Surrogate-model predictions

crystal, functional, remark, separation work [J/m²]
Li2O(110) with a Cu(001) overlayer, surrogate r2SCAN+rVV10, this method failed a lab check: a work of adhesion's change between two substrates, 1.11